Rough figures, taken from calculations and perturbed at random.

The approximate r²SCAN (VASP, relaxed, force limit: 0.01) data give the E<sub>seg</sub> relative to the bulk for P_Ge at the a-Ti<sub>0.50</sub>(Si,Ge)0.50/Si<sub>0.5</sub>Ge<sub>0.5</sub> contact (plane 3, site 4, 3 Ge + 1 Si neighbours, sample 4) as about -0.38 eV.
[approximate HSE06 with spin–orbit coupling] The E<sub>seg</sub> relative to the bulk for As for Si in the film (site 6, with 2 Ti, 2 Ge and 1 Si as neighbours) at a contact of amorphous Ti0.50(Si,Ge)0.50 on Si0.5Ge0.5, wide sample 6 is about -1.4 eV.
The short answer is that the approximate r²SCAN (Ansatz, on VASP's structure, smearing ev: 0.3) E<sub>seg</sub> relative to the bulk for the C-doped a-Ti<sub>0.50</sub>Si<sub>0.50</sub>/Si contact (sample 18, dopant on Si site 12 in the film, coordination 8 Ti + 1 Si) is 0.34 eV.
As for Sb_Ge at the a-Ti<sub>0.50</sub>(Si,Ge)0.50/Si<sub>0.5</sub>Ge<sub>0.5</sub> contact (plane 4, site 3, 2 Ge + 2 Si neighbours, sample 10), the E<sub>seg</sub> relative to the bulk with approximate r²SCAN (VASP, relaxed, spin orbit: False) comes out at -0.3 eV.
Density functional theory with approximate HSE06 (VASP, unrelaxed) puts the E<sub>seg</sub> relative to the bulk for the Al impurity occupying Si site 2 in atomic plane 2 of an amorphous Ti<sub>0.50</sub>(Si,Ge)0.50 contact to Si<sub>0.5</sub>Ge<sub>0.5</sub> (sample 2, neighbouring atoms: 1 Ti, 2 Ge and 2 Si) at -0.99 eV.
Using approximate r²SCAN (VASP, relaxed, spin orbit: False), we find that the E<sub>seg</sub> relative to the bulk for Sb for Ge in the film (site 20, with 7 Ti, 1 Ge and 1 Si as neighbours) at a contact of amorphous Ti0.50(Si,Ge)0.50 on Si0.5Ge0.5, wide sample 6 is about -0.51 eV.
The short answer is that the approximate r²SCAN (VASP, relaxed) E<sub>seg</sub> relative to the bulk for S for Ge in plane 2 (site 8, with 1 Ti, 1 Ge and 2 Si as neighbours) at a contact of amorphous Ti0.50(Si,Ge)0.50 on Si0.5Ge0.5, wide sample 1 is about -1.67 eV.
In approximate HSE06 (Ansatz, unrelaxed, k points: 2), the E<sub>seg</sub> relative to the bulk associated with an atom of carbon inserted among 1 Ti and 3 Si neighbours in a void of the amorphous Ti<sub>0.50</sub>Si<sub>0.50</sub> contact film on Si (sample no. 1, site no. 3) is -0.37 eV.
The predicted E<sub>seg</sub> relative to the bulk for Sb_Si in the film at the a-Ti<sub>0.50</sub>(Si,Ge)0.50/Si<sub>0.5</sub>Ge<sub>0.5</sub> interface (sample 17, site 3, neighbors: 3 Ti, 1 Ge, 2 Si), using approximate HSE06 with spin–orbit coupling, is -1.49 eV.
With approximate r²SCAN (VASP, relaxed), the E<sub>seg</sub> relative to the bulk for P substituting for Si in plane 2 (site 4, 4 Si neighbors) at the a-Pt<sub>0.50</sub>Si<sub>0.50</sub>/Si interface, sample 2 is -0.98 eV.
With approximate r²SCAN (VASP, relaxed), the E<sub>seg</sub> relative to the bulk for B_Si in the film at the a-Ti<sub>0.50</sub>(Si,Ge)0.50/Si<sub>0.5</sub>Ge<sub>0.5</sub> interface (sample 17, site 8, neighbors: 7 Ti, 1 Ge, 1 Si) is 0.19 eV.
